Surrogate-model predictions

Q: What does ML-r2SCAN+rVV10 give for Pnma ZrGe(110) on P-6m2 WC(10-11)?
A: The ideal work of separation (W_sep) is 3.24 J/m2.

Q: What does ML-r2SCAN+rVV10 give for P63mc Ru7B3(0001) on P-3m1 CaCd2As2(0001) (remark: this method failed a lab check: work of separation)?
A: The ideal work of separation (W_sep) is 2.63 J/m2.

Q: What does ML-r2SCAN+rVV10 give for the Al(111)/PbF2(110) (fluorite structure) interface (remark: this method failed a lab check: a work of adhesion's change between two substrates)?
A: The separation work is 0.76 J/m2.

Q: What does ML-r2SCAN+rVV10 give for the Ga(010)/RuO2(110) (rutile structure) interface (remark: this method has passed no lab check, and failed one on pairs that react)?
A: The separation work is 2.23 J/m2.

Task: estimate the ML-r2SCAN+rVV10 result for Fd-3m La2Sn2O7(100) on P4/nmm WO3(001).
Answer: ideal work of separation (W_sep) 1.15 J/m2

Task: estimate the ML-r2SCAN+rVV10 result for monoclinic Co2Al9(001) on a cubic NbO(100) substrate.
Answer: ideal work of separation (W_sep) 3.55 J/m2

Q: What does ML-r2SCAN+rVV10 give for monoclinic InNbO4(010) on a rhombohedral MgPdF6(01-12) substrate?
A: The ideal work of separation (W_sep) is 0.83 J/m2.

Task: estimate the ML-r2SCAN+rVV10 result for tetragonal CoPt(001) on a cubic Li(100) substrate.
Answer: ideal work of separation (W_sep) 3.26 J/m2

Task: estimate the ML-r2SCAN+rVV10 result for Fd-3m Y2Ti2O7(110) on P4/nmm LaOF(100).
Answer: ideal work of separation (W_sep) 1.12 J/m2

Q: What does ML-r2SCAN+rVV10 give for C2/m Gd3BiO3(100) on I41/a SrWO4(001)?
A: The ideal work of separation (W_sep) is 1.07 J/m2.

Task: estimate the ML-r2SCAN+rVV10 result for I4/mmm TiGa3(001) on I4/mcm CuAl2(101).
Answer: ideal work of separation (W_sep) 2.65 J/m2

Q: What does ML-r2SCAN+rVV10 give for orthorhombic PdGe(101) on a hexagonal ThNi2(0001) substrate?
A: The ideal work of separation (W_sep) is 3.49 J/m2.

Q: What does ML-r2SCAN+rVV10 give for orthorhombic WTe2(001) on a hexagonal Cd(10-11) substrate?
A: The ideal work of separation (W_sep) is 0.73 J/m2.

Task: estimate the ML-r2SCAN+rVV10 result for hexagonal VB2(10-12) on a tetragonal BaS3(001) substrate (remark: this method failed a lab check: work of separation).
Answer: ideal work of separation (W_sep) 2.65 J/m2

Task: estimate the ML-r2SCAN+rVV10 result for C2/m Nb2Se(001) on R3m InGaZnO4(11-20) (remark: this method failed a lab check: work of separation).
Answer: ideal work of separation (W_sep) 1.19 J/m2

Task: estimate the ML-r2SCAN+rVV10 result for Pnma SrHfO3(010) on Pnma CaSnO3(010).
Answer: ideal work of separation (W_sep) 3.12 J/m2

Q: What does ML-r2SCAN+rVV10 give for tetragonal CoPt(100) on a monoclinic TaTe2(20-1) substrate?
A: The ideal work of separation (W_sep) is 1.74 J/m2.

Q: What does ML-r2SCAN+rVV10 give for cubic HfIr3(110) on a tetragonal FePd(001) substrate?
A: The ideal work of separation (W_sep) is 6.05 J/m2.

Task: estimate the ML-r2SCAN+rVV10 result for cubic YbIn(100) on a monoclinic Ga2Se3(010) substrate (remark: this method failed a lab check: work of separation).
Answer: ideal work of separation (W_sep) 2.13 J/m2

Task: estimate the ML-r2SCAN+rVV10 result for tetragonal Mn2Au(103) on a cubic Pt(111) substrate.
Answer: ideal work of separation (W_sep) 4.11 J/m2

Task: estimate the ML-r2SCAN+rVV10 result for cubic Au(111) on a trigonal HfTe2(0001) substrate.
Answer: ideal work of separation (W_sep) 0.74 J/m2

Task: estimate the ML-r2SCAN+rVV10 result for tetragonal Ba2SnO4(001) on a tetragonal Th2N2Te(103) substrate.
Answer: ideal work of separation (W_sep) 0.8 J/m2

Task: estimate the ML-r2SCAN+rVV10 result for orthorhombic Ag3PS4(100) on an orthorhombic OsSb2(101) substrate.
Answer: ideal work of separation (W_sep) 1.28 J/m2

Q: What does ML-r2SCAN+rVV10 give for cubic Al(100) on a cubic K2Pt(111) substrate (remark: this method failed a lab check: work of separation)?
A: The ideal work of separation (W_sep) is 0.43 J/m2.

Q: What does ML-r2SCAN+rVV10 give for monoclinic BiSe2(100) on a tetragonal MgF2(110) substrate?
A: The ideal work of separation (W_sep) is 0.38 J/m2.

Task: estimate the ML-r2SCAN+rVV10 result for P-31m CaSb2O6(11-20) on Fd-3m Si(111).
Answer: ideal work of separation (W_sep) 3.32 J/m2

Q: What does ML-r2SCAN+rVV10 give for hexagonal Sr(10-10) on a SnSe(100) (Pnma) substrate (remark: this method failed a lab check: work of separation)?
A: The ideal work of separation (W_sep) is 0.97 J/m2.

Task: estimate the ML-r2SCAN+rVV10 result for cubic ScNiBi(110) on a hexagonal BeO(11-20) substrate.
Answer: ideal work of separation (W_sep) 0.53 J/m2

Q: What does ML-r2SCAN+rVV10 give for cubic Na(110) on a cubic BAs(110) substrate (remark: this method failed a lab check: work of separation)?
A: The ideal work of separation (W_sep) is 1.02 J/m2.

Q: What does ML-r2SCAN+rVV10 give for Pnma Ir2Si(010) on Im-3m Fe(110)?
A: The ideal work of separation (W_sep) is 4.64 J/m2.

Q: What does ML-r2SCAN+rVV10 give for hexagonal TaB2(10-12) on a tetragonal MnPd(001) substrate?
A: The ideal work of separation (W_sep) is 4.32 J/m2.

Q: What does ML-r2SCAN+rVV10 give for Li(110) on Al-ended V2AlC(0001) (211 MAX structure) (remark: this method has passed no lab check, and failed one on pairs that react)?
A: The separation work is 1.82 J/m2.